Neural-network predictions for materials that may not exist:

We ran ML-r²SCAN+rVV10 on Sr3Pd4Bi4 [Immm] and found that its estimated band-gap energy is 0.0 eV.

We ran ML-r²SCAN, quasi-harmonic to first order on Sc₃O [Pnma] and found that its average linear CTE at 300 K (r2SCAN) is 10 10⁻⁶/K.

When H3Sr2PaO6 [C2/m] is calculated with ML-DFT-r2SCAN, the estimated band-gap energy is 3.6 eV.

We ran ML-r²SCAN+rVV10 with HSE06 band edges on CdF₂ (110) covered by In (101) and found that its n-type SBH is 0.3 eV.

When amorphous Al₂O₃-MgO-Y₂O₃ (molar ratio 68.7:26.1:5.2) is calculated with ML-r²SCAN+rVV10 (remark: a learned potential made the glass), the per-atom formation energy is -3.2 eV/atom.

We ran an ML model of a dielectric-dependent hybrid+SOC on PbHf0.25Sn0.75O3/LaAl0.25Sc0.75O3 on K0.5Ag0.5TaO3(001) (remark: this method failed a lab check) and found that its band offset CBM(second layer) − CBM(first layer) is 2.4 eV.

We ran ML-DFT-r2SCAN on LiAuSe [Pnma] and found that its estimated band-gap energy is 1.5 eV.

When a film of a-Ca₀.₉Ti₀.₁O₁.₁ on GaN is calculated with ML-r²SCAN with hybrid band edges (remark: a learned potential made the glass; this method failed a lab check), the conduction-edge offset (insulator relative to the semiconductor) is 1.3 eV.

We ran ML-RPBE on the (211) surface of Zr3V2CrAs3 [I4/mmm] and found that its DFT (RPBE) adsorption energy for C* is 1.2 eV.

When the half-Heusler MnIrSn(110) surface is calculated with ML-DFT-r2SCAN, the work function Φ is 4.5 eV.

We ran ML-r²SCAN+D4 on the AlO(0001) surface [R3m] and found that its E_surf is 0.1 J m⁻².

When hexagonal Cd (101̄1)/cubic Y₃Al₅O₁₂ (100) is calculated with ML-r²SCAN+rVV10 (remark: this method failed a lab check), the interface separation energy is 0.9 J m⁻².